A fitted model's guesses for materials that may not exist (not simulated directly):

We ran ML-HSE06 on a Mg dopant on a Ga site in Ga4AsP3 (space group P-43m) (remark: further charges may be stable) and found that its acceptor ionization energy (0/1−) is 0.04 eV. When a missing Se atom in MgHg6Se4S3 (space group I-42m) is calculated with ML-DD-RSH-CAM (remark: further charges may be stable), the acceptor ionization energy (0/1−) is 0.95 eV. We ran ML-HSE06 on an O dopant on a P site in CoP2 (cobalt diphosphide) (space group P2_1/c) (remark: further charges may be stable) and found that its acceptor ionization energy (0/1−) is 0.63 eV. When an Ag-on-Ti antisite in Ag2TiTe2S (space group Cmc2_1) is calculated with ML-r²SCAN+rVV10 with HSE06 band edges (remark: further charges may be stable), the acceptor ionization energy (0/1−) is 0.29 eV. When an O dopant on a F site in LiAsF6 (lithium hexafluoroarsenate) (space group R-3) is calculated with ML-r²SCAN with HSE06 band edges (remark: further charges may be stable), the acceptor ionization energy (0/1−) is 5.10 eV. When an I dopant on a S site in TiCu4SnHg2S8 (space group P-42m) is calculated with ML-r²SCAN+rVV10 with HSE06 band edges (remark: further charges may be stable), the acceptor ionization energy (0/1−) is 1.20 eV. We ran ML-r²SCAN+rVV10 with HSE06 band edges on a Rh dopant on an In site in Ag2InAlTe4 (space group I-4) (remark: further charges may be stable) and found that its acceptor ionization energy (0/1−) is 0.81 eV. We ran ML-DD-RSH-CAM on a Li dopant on a Be site in Zn3BeSe4 (space group P-43m) (remark: further charges may be stable) and found that its acceptor ionization energy (0/1−) is 0.23 eV. We ran ML-HSE06 on a missing F atom in BaSr2BO4F (space group I4/mcm) (remark: further charges may be stable) and found that its acceptor ionization energy (0/1−) is 4.99 eV. When a Fe dopant on a Mg site in Li2MgSi (space group P-43m) is calculated with ML-r²SCAN with HSE06 band edges (remark: further charges may be stable), the acceptor ionization energy (0/1−) is 0.33 eV. When a N dopant on a Se site in CdGa4Sb4Se (space group R3m) is calculated with ML-HSE06 (remark: further charges may be stable), the acceptor ionization energy (0/1−) is 0.02 eV. We ran ML-r²SCAN with HSE06 band edges on Sc vacancy in ScGa3As4 (space group Cm) (remark: further charges may be stable) and found that its acceptor ionization energy (0/1−) is 0.58 eV. When N on S's site in Cu2SiS3 (space group Cmc21) is calculated with ML-r²SCAN with HSE06 band edges (remark: further charges may be stable), the acceptor ionization energy (0/1−) is 0.26 eV. When Al on Cu's site in CsCuS6 (space group P-1) is calculated with ML-r²SCAN+rVV10 with HSE06 band edges (remark: further charges may be stable), the acceptor ionization energy (0/1−) is 1.63 eV. We ran ML-r²SCAN+rVV10 with HSE06 band edges on an O-on-Sb antisite in RbSbO2 (space group P-1) (remark: further charges may be stable) and found that its acceptor ionization energy (0/1−) is 1.49 eV. When a Mg dopant on an Al site in GaAlAs2 (space group P-4m2) is calculated with ML-r²SCAN+rVV10 with HSE06 band edges (remark: further charges may be stable), the acceptor ionization energy (0/1−) is 0.02 eV.